Estimates for ideal, clean interfaces

* Pa-3 PdAs2(111) on I4/mcm TlInTe2(100): estimated r²SCAN+rVV10 (remark: this method failed a lab check: work of separation) work of separation (WoS) 0.87 J m⁻²
* hexagonal CdS(0001)A on top of trigonal SrZn2As2(0001): estimated r²SCAN+rVV10 work of separation (WoS) 0.74 J m⁻²
* Fd-3m Ge(110) on Pa-3 SrN2O6(110): estimated r²SCAN+rVV10 work of separation (WoS) 0.35 J m⁻²
* Al(001)/Ti-terminated Ti2SC(0001): estimated r²SCAN+rVV10 (remark: this method has passed no lab check, and failed one on pairs that react) interfacial cleavage energy 3.91 J m⁻²
* orthorhombic Ru2Si(100) on top of wurtz-stannite Cu2HgSiS4(010): estimated r²SCAN+rVV10 (remark: this method failed a lab check: work of separation) work of separation (WoS) 2.04 J m⁻²
* NaCl-type HoAs(100) on top of pyrochlore Bi2Ir2O7(110): estimated r²SCAN+rVV10 work of separation (WoS) 2.31 J m⁻²
* Tl(0001)/LaGaO3(100): estimated r²SCAN+rVV10 (remark: this method failed a lab check: a work of adhesion's change between two substrates) interfacial cleavage energy 0.62 J m⁻²
* R-3m Sb(01-15) on Pbam Ru5Si3(010): estimated r²SCAN+rVV10 work of separation (WoS) 2.4 J m⁻²
* tetragonal NbTe4(100) on top of cubic CaSe(100): estimated r²SCAN+rVV10 (remark: this method failed a lab check: work of separation) work of separation (WoS) 0.31 J m⁻²
* fcc Pt(110) on top of α-AlAsO4(10-12): estimated r²SCAN+rVV10 (remark: this method failed a lab check: work of separation) work of separation (WoS) 1.99 J m⁻²
* P42/mnm IrO2(110) on I-42d CuPN2(101): estimated r²SCAN+rVV10 (remark: this method failed a lab check: work of separation) work of separation (WoS) 1.43 J m⁻²
* chalcopyrite CuBS2(101) on top of monoclinic Sc2Si2O7(110): estimated r²SCAN+rVV10 work of separation (WoS) 0.56 J m⁻²